ML estimates for materials that may not exist (not simulated directly).

## CuZn2SnS4 in I-42m, neutral sulfur vacancy defect, sulfur-rich environment
ML-r²SCAN results
formation energy without structural relaxation: 2.7 eV